- cubic BaNa₂La₂Si₂O₉(201) slab (space group No. 198), from the bulk band edges: ML-HSE06 ionization energy 6.25 eV
- LaN (space group P3m1), (11-20) surface, from the bulk band edges: ML-HSE06 ionization energy 2.72 eV
- tetragonal KTl₈SbTe₆(110) slab (space group No. 87), from the bulk band edges: ML-HSE06 ionization energy 4.11 eV
- tetragonal Sr₂Si(100) slab (space group No. 83), from the bulk band edges: ML-HSE06 ionization energy 2.38 eV
- Sr27O26Te (space group Fm-3m), (331) surface, from the bulk band edges: ML-r2SCAN ionization energy 3.44 eV
- monoclinic CsRbCN₂(001) slab (space group No. 8), from the bulk band edges: ML-HSE06 ionization energy 2.87 eV
- HgTiTeO6 (space group P312), (0001) surface, from the bulk band edges: ML-HSE06 ionization energy 7.81 eV
- tetragonal Sr₂ZrO₄(110) slab (space group No. 139), from the bulk band edges: ML-r2SCAN ionization energy 5.77 eV
- Ba3AgNbS6 (space group R-3c), (01-12) surface, from the bulk band edges: ML-r2SCAN+rVV10 ionization energy 4.13 eV
- In2TiF6 (space group P-3m1), (01-14) surface, from the bulk band edges: ML-r2SCAN+U ionization energy 5.82 eV
- orthorhombic Nd₂HPO₂(010) slab (space group No. 63), from the bulk band edges: ML-HSE06 (remark: 4f levels left out) ionization energy 4.20 eV
- monoclinic NdFeGe₂O₇(10-2) slab (space group No. 14), from the bulk band edges: ML-HSE06 (remark: 4f levels left out) ionization energy 7.92 eV
- Cs2TeCl6 (space group Fm-3m), (110) surface, from the bulk band edges: ML-HSE06 ionization energy 7.00 eV
- monoclinic Ca₃Al₂P₄(101) slab (space group No. 15), from the bulk band edges: ML-r2SCAN ionization energy 4.06 eV
- hexagonal CaGa₂P₂(0001) slab (space group No. 194), from the bulk band edges: ML-r2SCAN ionization energy 4.28 eV
- orthorhombic Al₃OF₇(112) slab (space group No. 31), from the bulk band edges: ML-HSE06 ionization energy 11.42 eV